Au(001) on AlF3(11−20) (rhombohedral trifluoride structure)
functional: ML-r2SCAN+rVV10
remark: this method failed a lab check
ideal work of separation (W_sep): 0.3 J m⁻²

Cd(0001) bonded to KCl(001)
functional: ML-r2SCAN+rVV10
remark: this method failed a lab check
ideal work of separation (W_sep): 0.3 J m⁻²

Cd(0001) on Al-ended Ti3AlC2(0001) (312 MAX structure)
functional: ML-r2SCAN+rVV10
remark: this method failed a lab check
ideal work of separation (W_sep): 1.4 J m⁻²

Pt(111) bonded to diamond-type C(111)
functional: ML-r2SCAN+rVV10
remark: this method failed a lab check
ideal work of separation (W_sep): 2.1 J m⁻²

Nb(110) bonded to BaWO4(001)
functional: ML-r2SCAN+rVV10
remark: this method failed a lab check
ideal work of separation (W_sep): 1.4 J m⁻²

Cu(001) bonded to Li2SiO3(100)
functional: ML-r2SCAN+rVV10
remark: this method failed a lab check
ideal work of separation (W_sep): 0.5 J m⁻²

Hf(0001) on ZnAl2O4(001) (spinel structure)
functional: ML-r2SCAN+rVV10
remark: this method failed a lab check
ideal work of separation (W_sep): 1.9 J m⁻²

Al(111) bonded to B-terminated W2B(001)
functional: ML-r2SCAN+rVV10
remark: this method failed a lab check
ideal work of separation (W_sep): 3.0 J m⁻²

Pd(111) bonded to OsB2(210)
functional: ML-r2SCAN+rVV10
remark: this method failed a lab check
ideal work of separation (W_sep): 3.7 J m⁻²

CoAl(110) bonded to Al-terminated Ti2AlN(0001)
functional: ML-r2SCAN+rVV10
remark: this method failed a lab check
ideal work of separation (W_sep): 3.6 J m⁻²

Cu(001) on KBr(001) (rock salt structure)
functional: ML-r2SCAN+rVV10
remark: this method failed a lab check
ideal work of separation (W_sep): 0.4 J m⁻²

AgMg(110) bonded to KBr(001)
functional: ML-r2SCAN+rVV10
remark: this method failed a lab check
ideal work of separation (W_sep): 0.3 J m⁻²